# A fitted model's guesses for possibly hypothetical materials

According to ML-r2SCAN meta-GGA, LuHfAlGaAgO7 [P21] has an estimated band gap with SOC of 2.69 eV. At the ML-r²SCAN+rVV10 shifted to the HSE06 gap level, monoclinic Zn2P2Se6 [C2/m] shows a threshold energy for direct absorption of 1 per micrometer of 2.80 eV.